Estimates for ideal, clean interfaces

compound  functional  remark  work of separation (WoS) [J/m2]
cubic LuPd(111)/trigonal HfS2(0001) interface  estimated r²SCAN+rVV10  this method failed a lab check: work of separation  1.49
I4/mcm Ta5Si3(110) on I4/mcm Mo5Si3(110)  estimated r²SCAN+rVV10  -  5.68
pyroxene-type BiGaO3(001)/orthorhombic Y3TaO7(010) interface  estimated r²SCAN+rVV10  -  1.36
Pbcn FeAl3Si2(001) on Im-3m Nb(110)  estimated r²SCAN+rVV10  -  3.96
P63/mmc Mg(0001) on I4/mmm Sr2ZnN2(110)  estimated r²SCAN+rVV10  this method failed a lab check: work of separation  1.02
cubic LaMg2(110)/cubic GeTe(100) interface  estimated r²SCAN+rVV10  this method failed a lab check: work of separation  2.19
L12 ThRh3(100)/orthorhombic LaRh(010) interface  estimated r²SCAN+rVV10  -  3.6
tetragonal W5Si3(110)/hexagonal Cr2AlC(0001) interface  estimated r²SCAN+rVV10  -  5.5